Estimates for ideal, clean interfaces

crystal, method, remark, W_sep [J/m2]
film of cubic ScPt(111) on orthorhombic Fe3C(110), ML-estimated r2SCAN+rVV10, -, 3.19
film of orthorhombic NiGe(011) on FeSi-type PdGa(100), ML-estimated r2SCAN+rVV10, -, 2.07
film of hexagonal MgB2(10-11) on 413 MAX phase AlTi4N3(0001), ML-estimated r2SCAN+rVV10, -, 4.23
film of hexagonal Re(10-10) on trigonal Ag2F(10-10), ML-estimated r2SCAN+rVV10, -, 2.55
film of delafossite PtCoO2(0001) on hexagonal BeO(0001)A, ML-estimated r2SCAN+rVV10, this method failed a lab check: work of separation, 1.86
film of tetragonal Mo2B(101) on hexagonal NbB2(11-20), ML-estimated r2SCAN+rVV10, -, 4.21
film of face-centered cubic Ni(100) on orthorhombic ZrGe2(021), ML-estimated r2SCAN+rVV10, -, 3.13
film of cubic BaZrO3(100) on cubic SrO(100), ML-estimated r2SCAN+rVV10, -, 1.09
film of hexagonal Cr2AlC(10-10) on tetragonal Ta3B2(110), ML-estimated r2SCAN+rVV10, -, 3.47
film of monoclinic Sr2Ru3O10(10-1) on orthorhombic Nb2C(011), ML-estimated r2SCAN+rVV10, -, 4.12
P21/m TaS3(10-1) on Cmcm TaB(001), ML-estimated r2SCAN+rVV10, -, 1.7
film of inverse perovskite Ti3InN(100) on β-Li3Sb(100), ML-estimated r2SCAN+rVV10, this method failed a lab check: work of separation, 1.54